Values estimated by a neural network for real and hypothetical materials (not calculations)

ML-r2SCAN+rVV10 with HSE06 band edges run on monoclinic YPSe₃ [#11], phosphorus self-interstitial (Pᵢ) (remark: further charges may be stable) finished: transition level above valence band (0/-1) = 1.0 eV
ML-r2SCAN+rVV10 run on orthorhombic Ag₂CdSnSe₂S₂ [#42] (remark: without LO-TO splitting) finished: highest zone-center phonon frequency = 320 cm⁻¹
ML-r²SCAN run on orthorhombic RhAu₅ [#38] finished: bulk modulus = 165 GPa
ML-r2SCAN+rVV10 with HSE06 band edges run on P42/mnm MgSb2O6(100) on Pnma GeS(100) finished: valence offset (film less substrate) = -3.3 eV